formula	space group	theory	remark	estimated min. direct gap [eV]
ordered Sn₀.₅Si₀.₅	No. 62	ML-HSE06	-	0.85
NaDyO₂	No. 62	ML-r²SCAN	4f levels left out	4.55
LiGaSe₂	No. 8	ML-r2SCAN+rVV10	-	1.99
NiBi₂S₄	No. 45	ML-r2SCAN+rVV10	-	0.82
RbCaNbO₄	No. 40	ML-HSE06	-	5.47
K2In2Ga2Se4S3	I-42m	ML-HSE06	-	2.93
Cs2ReOCl5	Pnma	ML-r2SCAN+rVV10	-	1.05
KHgAlF₆	No. 163	ML-r²SCAN	-	3.84
K₃Ca₂I₃Cl₄	No. 2	ML-HSE06	-	5.37
Li2AgPaPo4	P2/m	ML-HSE06	-	0.91
Mg₂TeO₅	No. 15	ML-r2SCAN+rVV10	-	3.33
Li₃NbP₃Se₇	No. 2	ML-HSE06	-	1.69
BeAl2VO6	P21/c	ML-HSE06	-	2.96
MgU₂BrCl₂F₁₈	No. 1	ML-r2SCAN+U	-	2.02
Rb2CdZnF6	P4/mmm	ML-r²SCAN	-	4.93
Sc₃TeBr₇	No. 10	ML-HSE06	-	2.67
AgZnGaSe₃	No. 9	ML-r²SCAN	-	0.89
K₃Ba₆Ca₆TaO₁₆	No. 12	ML-r²SCAN	-	3.38
K₂Li₂ZrSe₄	No. 12	ML-r²SCAN	-	1.14
BaAlCdCuHgTe₅	No. 82	ML-r2SCAN+rVV10	-	0.81
K₃Sn₄P₆	No. 11	ML-HSE06	-	1.29
Li2NiGeO4	P2/m	ML-r2SCAN+U	-	3.61
NiB4O7	Cmcm	ML-r2SCAN+U	-	3.60
La₂Bi₃CoSe₉	No. 157	ML-HSE06	-	1.27